# ML estimates (not first-principles results)

| crystal | symmetry | functional | energy of cohesion [eV per atom] |
|---|---|---|---|
| monoclinic Mn8O9 | #12 | ML-r2SCAN | 5.02 |
| monoclinic Ca3Y2TaC6 | #12 | ML-r2SCAN | 6.00 |
| tetragonal Cr9AlSe6 | #87 | ML-r2SCAN | 3.59 |
| hexagonal Y3AgAl3Ge2 | #189 | ML-r2SCAN | 4.42 |
| tetragonal In4OCl6 | #137 | ML-r2SCAN | 3.13 |
| tetragonal SrPdAgSbAs | #129 | ML-r2SCAN | 3.51 |
| Y5MgS8 | F-43m | ML-r2SCAN | 5.48 |
| triclinic Ba3GdIrO6 | #2 | ML-r2SCAN | 5.77 |
| LaHBrF | R-3m | ML-r²SCAN+rVV10 | 4.83 |
| cubic Na6HgCl8 | #225 | ML-r2SCAN | 2.99 |
| V4Mn2Ga3C3 | C2/c | ML-r2SCAN | 5.14 |
| triclinic Na3CuTe2 | #1 | ML-r²SCAN+rVV10 | 2.88 |